formula  space group  theory  largest principal value of ωp [eV]
orthorhombic La2IrPd  Amm2  ML-DFT (r2SCAN)  4.85